Within ML-r2SCAN+rVV10 with HSE06 band edges, lanthanum indate (100) with a tantalum(110) overlayer is found to have an n-SBH of 0.65 eV.
lithium oxide (110) with an iron(110) overlayer was studied in ML-r2SCAN+rVV10 with HSE06 band edges, where its n-SBH equals 3.13 eV.
Ta(110) on Ta2O5(110) (B-type pentoxide structure) was studied in ML-r2SCAN+rVV10 with HSE06 band edges, where its n-SBH equals 0.69 eV.
aluminum nitride (101̄0) with a gold(001) overlayer was studied in ML-r2SCAN+rVV10 with HSE06 band edges, where its n-SBH equals 3.43 eV.
TiO2-terminated strontium titanate (001) with an osmium(0001) overlayer was studied in ML-r2SCAN+rVV10 with HSE06 band edges, where its n-SBH equals 0.44 eV.
Bi(0001) on CaF2(111) (fluorite structure) was studied in ML-r2SCAN+rVV10 with HSE06 band edges, where its n-SBH equals 3.98 eV.
Within ML-r2SCAN+rVV10 with HSE06 band edges, sodium tantalate (010) with a tungsten(110) overlayer is found to have an n-SBH of 0.11 eV.
aluminum fluoride (101̄0) with a ruthenium aluminide (110) overlayer was studied in ML-r2SCAN+rVV10 with HSE06 band edges, where its n-SBH equals 2.58 eV.
Within ML-r2SCAN+rVV10 with HSE06 band edges, lead(II) oxide (001) with an iridium(111) overlayer is found to have an n-SBH of 0.80 eV.
Within ML-r2SCAN+rVV10 with HSE06 band edges, cuprous oxide (111) with a nickel monoaluminide (110) overlayer is found to have an n-SBH of 0.92 eV.
lithium gallate (010) with a CuPd(110) overlayer was studied in ML-r2SCAN+rVV10 with HSE06 band edges, where its n-SBH equals 1.99 eV.
Within ML-r2SCAN+rVV10 with HSE06 band edges, CuAu(101) on LiF(001) (rock salt structure) is found to have an n-SBH of 6.50 eV.
Within ML-r2SCAN+rVV10 with HSE06 band edges, lithium niobate (112̄0) with a silver(001) overlayer is found to have an n-SBH of 0.69 eV.
Within ML-r2SCAN+rVV10 with HSE06 band edges, yttrium fluoride (001) with an iridium(111) overlayer is found to have an n-SBH of 5.06 eV.
calcium zirconate (001) with a gallium(010) overlayer was studied in ML-r2SCAN+rVV10 with HSE06 band edges, where its n-SBH equals 1.61 eV.
brookite-structured titanium dioxide (001) with a lead(111) overlayer was studied in ML-r2SCAN+rVV10 with HSE06 band edges, where its n-SBH equals 0.43 eV.
Within ML-r2SCAN+rVV10 with HSE06 band edges, calcium titanate (100) with a nickel(111) overlayer is found to have an n-SBH of 0.24 eV.
Within ML-r2SCAN+rVV10 with HSE06 band edges, yttrium fluoride (001) with an iron(110) overlayer is found to have an n-SBH of 3.90 eV.
Within ML-r2SCAN+rVV10 with HSE06 band edges, tetragonal zirconia-structured hafnium oxide (101) with a titanium nitride (001) overlayer is found to have an n-SBH of 1.64 eV.
Pb(111) on Na2O(111) (antifluorite structure) was studied in ML-r2SCAN+rVV10 with HSE06 band edges, where its n-SBH equals 1.93 eV.
lanthanum indate (010) with a molybdenum(110) overlayer was studied in ML-r2SCAN+rVV10 with HSE06 band edges, where its n-SBH equals 1.09 eV.
Within ML-r2SCAN+rVV10 with HSE06 band edges, tin dioxide (110) with a CuZn(110) overlayer is found to have an n-SBH of -0.21 eV.
Within ML-r2SCAN+rVV10 with HSE06 band edges, Rh(111) on ZrO2(001) (baddeleyite structure) is found to have an n-SBH of 1.75 eV.
Within ML-r2SCAN+rVV10 with HSE06 band edges, Ru(0001) on TiO2(110) (brookite structure) is found to have an n-SBH of 0.54 eV.